ML-r2SCAN on a learned potential's paths gives V<sub>O</sub> migration in MgO<sub>4</sub>SnZr in P2<sub>1</sub>/c, monoclinic (ion charge: -2, path: the easiest) a migration energy of 0.79 eV. ML-r²SCAN predicts that the (110) surface of YGeB4 in Cmmm has a surface energy per unit area of 1.63 J m-2. ML-HSE06 predicts that ZnInAlF6 in Imma has an electronic dielectric constant of 2.48. ML-r2SCAN+rVV10 predicts that Si<sub>0.78</sub>Ca<sub>0.19</sub>Al<sub>0.03</sub>O<sub>x</sub>N<sub>y</sub> glass (N/(N+O) = 0.23) (remark: a learned potential made the glass) has a formation energy relative to the pure elements of -2.58 eV/atom. ML-HSE06 with spin–orbit coupling predicts that the junction between In<sub>0.1875</sub>Al<sub>0.8125</sub>As<sub>0.5625</sub>P<sub>0.4375</sub> and Si<sub>0.6875</sub>Ge<sub>0.21875</sub>Sn<sub>0.09375</sub> on GaAs(110) (remark: this method failed a lab check) has a conduction band lineup (Si<sub>0.6875</sub>Ge<sub>0.21875</sub>Sn<sub>0.09375</sub> measured from In<sub>0.1875</sub>Al<sub>0.8125</sub>As<sub>0.5625</sub>P<sub>0.4375</sub>) of -0.22 eV. ML-r2SCAN+rVV10 with HSE06 band edges predicts that the point defect N<sub>As</sub> in AsGa<sub>2</sub>P in P-4m2, tetragonal (remark: further charges may be stable) has an ε(1+/0) − E<sub>v</sub> of 0.01 eV. ML-r²SCAN predicts that the Sc<sub>3</sub>Nb/ZrO<sub>2</sub> interface, interfacial oxygen 4.5 nm⁻² (remark: a learned potential made the glass) has an unrelaxed work of separation of 4.49 J m-2. ML-r²SCAN gives non-crystalline B<sub>21</sub>Fe<sub>69</sub>Si<sub>10</sub> (remark: a learned potential made the glass) a density of 6.96 g/cc. ML-r²SCAN predicts that ZrWSb2N6 in Cmcm has a K<sub>0</sub> of 89 GPa. ML-r2SCAN+rVV10 with HSE06 band edges predicts that the rhombohedral trifluoride-type AlF<sub>3</sub> (10−10)–Ce (001) interface has a barrier height Φ<sub>Bn</sub> of 2.55 eV. ML-r2SCAN with HSE06 band edges predicts that Ba on Zn's site in ZnAl10O16 in R3m (remark: further charges may be stable) has an ε(0/1−) − E<sub>v</sub> of 6.37 eV. ML-r²SCAN predicts that the point defect Vac<sub>N</sub>[0] in C<sub>12</sub>N<sub>11</sub>Nb<sub>24</sub>V<sub>3</sub> in R-3m, rhombohedral (N-rich regime) has a formation energy of 1.30 eV. ML-r2SCAN and r2SCAN+rVV10 gives AsBaMg<sub>2</sub>PSb<sub>2</sub> in P2<sub>1</sub>/m, monoclinic a static dielectric constant of 15.6. ML-r²SCAN gives the (100) surface plane of B<sub>6</sub>Ce<sub>2</sub>Ni<sub>21</sub> in Fm-3m, cubic a workfunction of 4.13 eV. ML-r²SCAN gives Mg<sub>2</sub>RhSc in I4/mmm, tetragonal a plasma frequency of 4.55 eV. ML-r²SCAN gives non-crystalline Mg<sub>52</sub>Ni<sub>13</sub>Sn<sub>35</sub> (remark: a learned potential made the glass) a density of 4.43 g/cc. ML-r²SCAN gives the (102) surface plane of Al<sub>5</sub>Fe<sub>4</sub>Ga in P4/mmm, tetragonal a workfunction of 4.45 eV. ML-r²SCAN gives the point defect V<sub>Au</sub>[0] in Ag<sub>2</sub>AuPd in I4/mmm, tetragonal (Au-rich regime) a formation energy of 1.21 eV. ML-r2SCAN+rVV10 predicts that Ga(010) on Ta-ended Ta2B(001) (CuAl2 structure) (remark: this method failed a lab check) has an ideal work of separation of 3.56 J m-2. ML-r2SCAN+U predicts that Mg8TiMn4Ge3O24 in Cm (remark: without LO-TO splitting) has an ω<sub>max</sub>(Γ) of 768 cm⁻¹. ML-r²SCAN gives Co<sub>7</sub>GaIr<sub>4</sub>Ta<sub>3</sub>Zr<sub>21</sub> in C2/m, monoclinic a shear elastic modulus of 51 GPa. ML-r2SCAN with HSE06's shift gives Sb<sub>17</sub>Se<sub>40</sub>Ti<sub>43</sub> glass (remark: a learned potential made the glass; this method failed a lab check) a predicted Tauc bandgap E<sub>g</sub> of 1.83 eV. ML-r²SCAN gives CoHf<sub>4</sub>P<sub>3</sub>Pd<sub>6</sub> in P-1, triclinic a plasma frequency of 2.09 eV. ML-HSE06 gives Nb12Ge3As in Pmmm a predicted E<sub>g</sub> of 0.00 eV. ML-r²SCAN gives BiCo<sub>4</sub>In<sub>7</sub>P<sub>2</sub> in Cccm, orthorhombic an E<sub>f</sub> of -0.07 eV/atom. ML-r²SCAN gives BaMg<sub>2</sub> in P6/mmm, hexagonal a K<sub>0</sub> of 20.1 GPa. ML-r2SCAN+U gives C<sub>5</sub>H<sub>4</sub>MgN<sub>2</sub>O<sub>5</sub> in P2<sub>1</sub>, monoclinic an average electron effective mass of 7.6 m₀. ML-HSE06 with spin–orbit coupling predicts that the junction between InGaAs (31.25% In) and InGaP (12.5% In) on GaSb(001) (remark: this method failed a lab check) has a conduction band lineup (In<sub>0.125</sub>Ga<sub>0.875</sub>P measured from In<sub>0.3125</sub>Ga<sub>0.6875</sub>As) of 0.35 eV. ML-r²SCAN gives the (40-1) surface of Pb5P3 in C2/m a workfunction of 3.93 eV. ML-r2SCAN+rVV10 gives an In<sub>6</sub>WO<sub>12</sub> (11-20)/Cu<sub>3</sub>Al (100) junction (remark: this method failed a lab check) an ideal work of separation of 1.62 J m-2. an ML model of a learned potential predicts that Si<sub>0.79</sub>La<sub>0.21</sub>O<sub>x</sub>N<sub>y</sub> glass (N/(N+O) = 0.29) has a density of 3.51 g/cc. ML-r2SCAN+rVV10 gives a Li (111)/LaRu<sub>2</sub> (111) junction (remark: this method failed a lab check) an ideal work of separation of 1.71 J m-2.